Calculated results with some random noise added

1. polar orthorhombic HfO2, Sr_Hf-Ti_Hf pair: approximate HSE06 transition level for -2/-3 relative to the VBM 3.88 eV
2. α-SnO, F_O-Y_Sn complex: approximate HSE06 (remark: F_O–Y_Sn(0) has rearranged away from the named sites) binding energy (Fermi level at the conduction band's bottom) 0.69 eV
3. monoclinic ZrO2 (P21/c), complex of Ti substituting for Zr and a V_O vacancy: approximate HSE06 binding energy with the Fermi level at the conduction band's bottom -0.66 eV
4. cubic Y2O3, Ca on the Y site next to a Si_Y substitution: approximate HSE06 (remark: the host may rearrange around Ca_Y–Si_Y(+2); the host may rearrange around Ca_Y(+1)) binding energy (positive if they attract) (Fermi level at the host's own trapped hole's level) 0.45 eV
5. wurtzite GaN, As at a N site paired with a Ca_Ga substitution: approximate HSE06 (remark: As_N–Ca_Ga can rearrange into a lower defect) binding energy (positive if they attract) (As_N(+1) + Ca_Ga(0) → As_N–Ca_Ga(+1)) 0.74 eV
6. bixbyite In2O3, one Mo atom in place of a host In atom and a single In vacancy on neighbouring sites: approximate HSE06 binding energy of the neutral pair 3.88 eV
7. wurtzite ZnO (P63mc), Cu_Zn-H_i pair: approximate HSE06 (+1/0) level measured from the valence band maximum 1.72 eV
8. GeO2 (P3121), Cl migration by the vacancy mechanism, α-quartz, on O's site, paired with a vacancy of O, charge +3: approximate r2SCAN (remark: The guest and the vacancy have formal charges of one sign, so they may repel, and be kept together only by the definition) long-range migration barrier (along [0 0 1]) 2.13 eV
9. theta-Al2O3, V_O defect immediately neighbouring the V_O defect: approximate HSE06 pair binding energy at total charge 0 0.18 eV
10. zinc-blende InP (F-43m), C on P's site next to P on In's site: approximate HSE06 CBM-referenced depth of ε(+1/0) 0.03 eV
11. 4H-SiC, one N atom in place of a host C atom and O on the C sublattice on neighbouring sites: approximate HSE06 transition level above valence band (+2/+1) 2.05 eV
12. zinc-blende SiGe (F-43m), V_Ge defect adjacent to substitutional B on the Ge site, an ordered alloy: approximate HSE06 (remark: B_Ge–v_Ge(-2) can rearrange into a lower defect; B_Ge–v_Ge(-3) can rearrange into a lower defect; at or just beyond a band edge in HSE06) energy of the -2/-3 transition above the valence band top 1.42 eV
13. zinc-blende AlAs, C on As's site next to interstitial H: approximate HSE06 complex binding energy with E_F at the valence band's top 0.9 eV
14. α-quartz SiO2 (P3221), Cu at an interstitial site paired with B at a site normally held by Si at nearest-neighbour distance: approximate HSE06 complex binding energy, B_Si(-1) + Cu_i(+1) → B_Si–Cu_i(0) 1.22 eV
15. zinc-blende BAs, complex of an As vacancy and a vacancy on the B site: approximate HSE06 (remark: v_As–v_B(-1) can rearrange into a lower defect; v_As–v_B can rearrange into a lower defect; v_As(0) can rearrange into a lower defect) fixed-charge binding energy (q = -1) 2.46 eV
16. zinc-blende GaP (F-43m), nearest-neighbour configuration of an empty P lattice site and Si at a site normally held by Ga: approximate HSE06 (remark: Si_Ga–v_P can rearrange into a lower defect) location of ε(+2/0) above the valence band edge 0.67 eV
17. zinc-blende BN, C at a B site beside a Be atom occupying a B site: approximate HSE06 binding energy at E_F = the valence band's top 0.51 eV
18. InGaZnO4 (P2/m), one W atom in place of a host In atom and Sn substituting for In on neighbouring sites, an ordered alloy: approximate HSE06 energy lowering upon pairing, Sn_In(+1) + W_In(+1) → Sn_In–W_In(+2) -0.66 eV
19. rhombohedral LaAlO3 (R-3c), Mg at an Al site next to a V_La vacancy: approximate HSE06 (remark: the host may rearrange around Mg_Al–v_La(0)) neutral complex dissociation energy 1.35 eV
20. HfZrO4 (Pc), one W atom in place of a host Hf atom immediately neighbouring a single H interstitial, an ordered alloy: approximate HSE06 binding energy (attraction positive) for W_Hf(0) + H_i(-1) → W_Hf–H_i(-1) 0.64 eV
21. β-Ga2O3, Fe substituting for Ga next to Mg on the Ga site: approximate HSE06 complex binding energy with E_F at the conduction band's bottom -0.58 eV
22. zinc-blende GaAs (F-43m), substitutional S on the As site and one As atom in place of a host Ga atom on neighbouring sites: approximate HSE06 neutral-state association energy 1.09 eV
23. In0.5Ga0.5As, with In and Ga in alternate (001) planes (the real alloy is mostly random), nearest-neighbor pair of tellurium substituting for arsenic and a Si_In substitution: approximate HSE06 binding energy in the neutral charge state -0.13 eV
24. MoS2, interstitial Al atoms, q = +1, bulk 2H: approximate HSE06 hopping barrier for long-range diffusion (within the (0 0 1) plane) 1.62 eV
25. wurtzite AlN, Li substituting for Al next to substitutional Si on the Al sublattice: approximate HSE06 binding energy for E_F pinned at the conduction band's bottom 0.93 eV
26. β-Si3N4, C_Si-O_i pair: approximate HSE06 (remark: some electrons of C_Si–O_i(-6) may be the host's own; C_Si–O_i(-6) may not be converged; C_Si–O_i can rearrange into a lower defect; C_Si(-4) can rearrange into a lower defect; some electrons of C_Si(-4) may be the host's own; C_Si(-4) may not be converged; the host may rearrange around O_i(-2)) fixed-charge binding energy for C_Si(-4) + O_i(-2) → C_Si–O_i(-6) -1.25 eV
27. TiO2 (P42/mnm), H migration by the interstitial mechanism, rutile, charge +1: approximate HSE06 (remark: The test that the top is a first-order saddle didn't settle) migration energy (along [0 0 1]) 1.02 eV
28. sinoite (Si2N2O), N_O-H_i pair: approximate HSE06 binding energy (positive if they attract) (between neutral defects) 5.69 eV
29. rutile SnO2 (P42/mnm), Ga_Sn-Zn_Sn complex: approximate HSE06 (remark: the host may rearrange around Ga_Sn–Zn_Sn(-1)) ε(-1/-2) − E_V 1.51 eV
30. tetragonal SrTiO3, Nb on the Ti sublattice next to the V_Ti defect: approximate HSE06 (remark: sensitive to the host's soft mode; the perfect host can distort, which the reference lacks; the host may rearrange around Nb_Ti–v_Ti(+1); Nb_Ti–v_Ti can rearrange into a lower defect) ε(+1/-3) measured down from the conduction band edge 1.67 eV
31. bixbyite Sc2O3, V_O-V_Sc pair: approximate HSE06 (remark: the host may rearrange around v_O–v_Sc(+2)) ε(+2/-1) − E_V 1.02 eV
32. diamond cubic Si (Fd-3m), nearest-neighbor pair of bismuth replacing a silicon atom and a gold atom occupying a silicon site: approximate HSE06 +1/0 charge-state transition energy above the VBM 0.38 eV